These notes report only estimates from a machine-learned model of what the named methods would give, not calculations or measurements. Some random noise has been added.

Estimated defect-defect binding energy for F substituting for Ge paired with a vacancy left by a missing Ge atom at nearest-neighbour distance in SiGe, ordered as zinc blende (the real alloy is random) (remark: all defects neutral) (ML-predicted HSE06): about 2.00 eV.
The entry for WGe2 on Si(110) with an interstitial N atom at the interface (remark: an idealized interface) records the ML-predicted r2SCAN dopant segregation energy (best interface site relative to the semiconductor interior, negative if the interface is preferred) as -1.29 eV.
As for the In(101)/rock salt-type TaN(110) interface after the addition of B at an areal density of 7.3 nm^-2 (remark: this method has passed no lab check, and failed one on pairs that react), the relaxed work of separation with ML-predicted r2SCAN+rVV10 comes out at 1.6 J/m².
Here the binding energy (energy released when two neutral defects form a neutral pair) for a defect pair in zinc-blende CdTe with interstitial Ta next to the Zr_i defect is given by ML-predicted HSE06 as about 2.1 eV.
If ML-predicted HSE06 is used for Sn occupying one Si site as a nearest neighbour of substitutional Br on the Si site in silicon (remark: all defects neutral), the resulting pair binding energy is 0.8 eV.
When a single Fe interstitial with substitutional Nb on the Ge site as its nearest neighbour in SiGe, ordered as zinc blende (the real alloy is random) is treated with ML-predicted HSE06, the pair binding energy (energy of the isolated neutral defects minus that of the neutral pair) is 1.2 eV.
Checked the ML-predicted HSE06 neutral complex binding energy for the first-neighbour pair formed by Cu at an interstitial site and the Ba-on-Si substitution in SiGe, ordered as zinc blende (the real alloy is random) and got 1.9 eV.
For TiAl3 (D022) on Si(111) with the Ag_i defect at the interface (remark: an idealized interface), ML-predicted r2SCAN gives the energy of segregation (dopant at the optimal interface site minus dopant in the semiconductor) as -2.4 eV.
For a vacant Si site and substitutional W in adjacent positions in the Si lattice, the association energy (energy released on pairing, with all species neutral) at the ML-predicted HSE06 level of theory is about 2.2 eV.
Using ML-predicted r2SCAN+rVV10, we find that the film-substrate work of separation (including relaxation, with the impurity remaining on the surface where it is more stable) for Cr(110) in contact with α-cristobalite-type SiO2(111) across an interface containing 3.8 atoms/nm² of H (remark: this method failed a lab check: a work of adhesion's change between two substrates) is 1.10 J/m².
For reference, the ML-predicted HSE06 incremental interstitial binding energy for silicon containing an interstitial Pd atom attached to a vacancy with two In on neighbouring lattice sites (remark: all defects neutral) is 2.5 eV.
As for the Ru interstitial at the La/SiGe(110) interface (remark: an idealized interface), the solute segregation energy (energy with the dopant at its preferred interface site less that with it in the semiconductor) with ML-predicted r2SCAN comes out at -1.71 eV.
For Ga2O3(100) (β-gallia structure) covered first with 1.3e15 N atoms per square centimetre and then with Mo(110) (remark: not checked against measurements), the interfacial work of separation at the ML-predicted r2SCAN level of theory is 0.3 J/m2.
Based on ML-predicted HSE06, the neutral binding energy (referenced to the two isolated neutral defects, positive if pairing is favoured) for Li occupying one Si site paired with Al at a site normally held by Si at nearest-neighbour distance in SiGe, ordered as zinc blende (the real alloy is random) is estimated at 0.60 eV.
The pair binding strength (energy by which the neutral pair lies below its separate neutral constituents) for the nearest-neighbour configuration of a vacancy and a single S atom replacing Ge in germanium, according to ML-predicted HSE06, is 2.1 eV.
The ML-predicted HSE06 data give the pairwise binding energy for C at an interstitial site and Sn on the Ge sublattice in adjacent positions in the SiGe lattice (remark: all defects neutral) as about 0.68 eV.
ML-predicted HSE06 | a vacancy decorated with one Mg and one Zn on adjacent substitutional sites in germanium | full dissociation energy (cost of separating the cluster into a vacancy and individual dopants, all neutral) | about 2.8 eV
Entry for Y(0001) on MoB(112) (α-MoB structure) with 6.1 F atoms per square nanometre trapped beneath the film (remark: not checked against measurements): ML-predicted r2SCAN film-substrate work of separation (including relaxation, with the impurity remaining on the surface where it is more stable) = 2.7 J/m².
